Machine-learning estimates for materials that may not exist

CuAuGe (space group P4/nmm, tetragonal) by ML-DFT-r2SCAN -> Im ε_inter at ħω = 0.5 eV 55
Sr₃AsSe₄ (space group I4/mmm, tetragonal) by ML-r2SCAN+rVV10 -> Im ε_inter at ħω = 1 eV 0.403
Cu₂Ga₂TeS₃ (space group C2, monoclinic), (201) facet, from the bulk band edges by ML-DFT-HSE06 -> EA 3.97 eV
ScPtSi (space group P6̄2m, hexagonal) by ML-DFT-r2SCAN -> Im ε_inter at ħω = 0.5 eV 22.2
CoNi₁₄In (space group Amm2, orthorhombic) by ML-DFT-r2SCAN -> resistivity–mean free path product along the best axis 8.0 ×10⁻¹⁶ Ω m²
Mg30CaNiO32 (space group P4/mmm) by ML-r2SCAN+U shifted to the HSE06 gap -> direct-transition absorption coefficient α(589 nm) 0.0 per μm
Ag4GaIn2 (space group R-3m) by ML-DFT-r2SCAN -> Young's modulus of elasticity 35.3 GPa
β-SrUO₄ by ML-DFT-HSE06 -> reflectance R (hν < Eg) 0.107
La4Sm2W6O27 (space group Pmmm), at 300 K by ML-DFT-r2SCAN -> phonon thermal diffusivity Dph 0.82 mm²/s
Li₄Sc₃Zr₇Ir₈Cu₃Sn₆Ag₄ (space group P2, monoclinic) by ML-DFT-r2SCAN -> net magnetization 0.000 μ_B/atom
YAsSe (space group Pnma, orthorhombic), neutral Y vacancy, Y-rich regime by ML-DFT-r2SCAN -> formation energy without structural relaxation 7.5 eV
Cs₂HoNb₃V₂O₁₆ (space group R3̄m, rhombohedral) by ML-r2SCAN + spin-orbit coupling -> spin-splitting energy ΔE (VB) 0.00 meV